Machine-learning estimates, not calculations

HfSiO4 (space group I41/amd), Zn migration by the interstitial mechanism, zircon-type, charge +1
functional: ML-estimated HSE06
migration barrier: 0.21 eV

rhombohedral lithium tantalate, Mn interstitial migration, charge state 0
functional: ML-estimated r2SCAN
migration barrier: 0.85 eV

θ-alumina, O-vacancy-assisted migration of O-site As, charge state +3
functional: ML-HSE06
migration barrier: 2.67 eV

zinc blende gallium arsenide, S interstitial migration, charge state -2
functional: ML-estimated r2SCAN
migration barrier: 1.08 eV

tetragonal tin monoxide, Cr interstitial migration, charge state +3
functional: ML-estimated HSE06
migration barrier: 1.03 eV

zinc blende ZnSe, In interstitial migration, charge state +3
functional: ML-predicted r2SCAN
migration barrier: 1.31 eV

monoclinic zirconia, Co interstitial migration, charge state 0
functional: ML-r2SCAN
migration barrier: 2.05 eV

ZnTe (space group F-43m), Mn migration by the interstitial mechanism, zinc-blende, charge +1
functional: ML-r2SCAN
migration barrier: 0.47 eV